Surrogate-model predictions

1. α-quartz silica in P3$_{2}$21, complex formed by sodium at an interstitial site and potassium at an interstitial site: ML-DFT-HSE06 E$_{bind}$ (energy cost of separating the pair) for E$_{F}$ at midgap -0.96 eV